compound & space group & system & theory & remark & result \\
\hline
Ga$_{0.125}$Al$_{0.875}$As–Hg$_{0.3125}$Zn$_{0.3125}$Mg$_{0.375}$Se heterointerface, strained to InP (001) & - & - & ML-HSE06 with spin–orbit coupling & this method failed a lab check & hole barrier from the first layer into the second 0.60 eV \\
orthorhombic VCoRh & Pmmn & - & ML-DFT (r2SCAN) & - & plasma frequency 3.13 eV \\
tetragonal TiMn$_{8}$ & I4/mmm & vacancy-mediated manganese self-diffusion, path: the easiest & ML-r²SCAN on a learned potential's paths & - & migration barrier 0.69 eV \\
tetragonal La$_{8}$Al$_{5}$Zn$_{10}$Ir & P4mm & - & ML-DFT (r2SCAN) & - & shear modulus 32.1 GPa \\
amorphous As39In61 & - & - & ML-r²SCAN+rVV10 & a learned potential made the glass & density 6.51 g/cm³ \\
Cu(110)/ML WS$_{2}$ contact & - & - & ML-r²SCAN+rVV10 & - & unrelaxed work of separation 0.97 J/m² \\
a-NbO$_{1.82}$N$_{0.45}$/ML MoS$_{2}$ & - & - & ML-r²SCAN with hybrid band edges & a learned potential made the glass; this method failed a lab check & electron barrier 0.17 eV \\
B3 AlSb(110) grown on rhombohedral RbLaO$_{2}$(10-14) & - & - & ML-r²SCAN+rVV10 with HSE06 band edges & - & valence offset (film less substrate) 1.77 eV \\
a-Si$_{0.8}$La$_{0.15}$Nb$_{0.05}$O$_{1.44}$N$_{0.34}$ & - & - & ML-r²SCAN+rVV10 & a learned potential made the glass & density 3.31 g/cm³ \\
cubic YSc$_{3}$O$_{6}$ & Ia-3 & germanium substitutional on yttrium & an ML model of the study of a defect (r²SCAN, against HSE06's band edges) & further charges may be stable & defect's formation energy in mid-gap, under the growth that favours it 0.22 eV \\
a-ZnO-SnO$_{2}$-MgO (molar ratio 48:36:16) & - & - & ML-r²SCAN+rVV10 & a learned potential made the glass & density 5.78 g/cm³ \\
Cd8Te2Se3S3 & C2 & - & ML-DFT (r2SCAN) & - & hole mass 0.75 m_e \\
orthorhombic Sr$_{2}$ZnSn$_{6}$ & Amm2 & - & ML-DFT (r2SCAN) & - & energy of formation -0.35 eV/atom \\
tetragonal Cu$_{2}$HgSrTe$_{4}$ & I-42m & - & ML-DFT (r2SCAN) & - & shear modulus 9.9 GPa \\
orthorhombic BaZnOS(110) grown on hexagonal MoTe$_{2}$(0001) & - & - & ML-r²SCAN+rVV10 with HSE06 band edges & - & valence offset (film less substrate) 0.12 eV \\
amorphous Ge47Te7S19Sb27 & - & - & ML-hybrid DFT (HSE06) & a learned potential made the glass & estimated gap without tail states 1.38 eV \\
monoclinic Pd$_{3}$Bi$_{4}$ & C2/m & (110)-oriented surface & ML-r²SCAN+rVV10 & - & work function 4.28 eV \\
hexagonal Ni$_{3}$GaBi & P-6m2 & (0001)-oriented surface & ML-RPBE & - & adsorption energy of COOH by RPBE -0.60 eV \\
CoAl(110) on Cs2PtCl6(100) & - & - & ML-r²SCAN+rVV10 with HSE06 band edges & this method failed a lab check & electron barrier 1.11 eV \\
Ni(111) on B-ended ReB2(0001) (rhenium diboride structure) & - & - & ML-r²SCAN+rVV10 & this method failed a lab check & work of separation 3.79 J/m² \\
orthorhombic Cs$_{2}$ZnPo$_{2}$ & Ibam & - & ML-r²SCAN+rVV10 & - & energy of formation -0.92 eV/atom \\
Ca4GaSn3 & Pmm2 & - & ML-DFT (r2SCAN) & - & estimated band gap 0.00 eV \\
cubic CoCr$_{2}$O$_{4}$(110) grown on cubic Ge(100) & - & - & ML-r²SCAN+rVV10 with HSE06 band edges & - & valence offset (film less substrate) -2.13 eV \\
rhombohedral BaNiIr$_{2}$ & R-3m & - & ML-DFT (r2SCAN) & - & plasma frequency 3.03 eV \\
Ca3WS6 & P21/c & - & ML-r²SCANh & - & static permittivity 32.8 \\
monoclinic Ca$_{3}$(BO$_{3}$)$_{2}$ & C2/m & - & ML-G0W0 with spin-orbit coupling & - & estimated band gap 7.30 eV \\
monoclinic Ca$_{20}$Mg$_{2}$Ge$_{6}$B$_{3}$Ir$_{6}$ & C2/m & - & ML-DFT (r2SCAN) & - & plasma frequency 1.65 eV \\
a-Y$_{0.8}$Sc$_{0.2}$O$_{1.6}$/4H-SiC & - & - & ML-r²SCAN with hybrid band edges & a learned potential made the glass; this method failed a lab check & electron barrier 0.11 eV \\
monoclinic KO & P2$_{1}$/c & - & ML-r²SCANh & - & estimated band gap 3.86 eV \\
a-SnO$_{2}$-ZnO-HfO$_{2}$ (molar ratio 77:13:10) & - & - & ML-r²SCAN+rVV10 & a learned potential made the glass & Young's modulus 128 GPa \\
triclinic Mg$_{2}$Ga$_{4}$Ge$_{2}$Sb$_{3}$P$_{5}$ & P-1 & - & ML-DFT (r2SCAN) & - & mean linear thermal expansion at 300 K 6.3 ppm/K \\
BaAuGaSe3 & C2221 & at 300 K & ML-DFT (r2SCAN) & - & isotopically pure lattice thermal conductivity 0.68 W/(m K) \\